Surrogate-model predictions

Formula	Method	Remark	Interfacial work of separation [J m-2]
rhombohedral SrSn2As2(0001)/Mn5Si3-type Y5Si3(0001) interface	ML-estimated r2SCAN+rVV10	-	1.6
SiC(110) (F-43m)/orthorhombic CaBr2(110) interface	ML-estimated r2SCAN+rVV10	-	0.5
fcc Au(110)/tetragonal Zr3Te(101) interface	ML-estimated r2SCAN+rVV10	-	3.1
Immm V3B4(112) on I4/mcm Co2B(110)	ML-estimated r2SCAN+rVV10	-	5.4
Fm-3m HfN(100) on Pnma Ir2Si(001)	ML-estimated r2SCAN+rVV10	-	3.3
I4/mmm HfH2(101) on P6/mmm ThNi2(10-10)	ML-estimated r2SCAN+rVV10	-	3.1
hexagonal Re(10-11)/cubic CdF2(110) interface	ML-estimated r2SCAN+rVV10	this method failed a lab check: work of separation	1.6
trigonal Ti6O(10-10)/orthorhombic W2C(010) interface	ML-estimated r2SCAN+rVV10	-	6.8